{"formula": "tetragonal Sc₄PtGe", "sg": "I422, #97", "xc": "ML-r2SCAN", "ρλ product along the best axis [×10⁻¹⁶ Ω m²]": 21.9}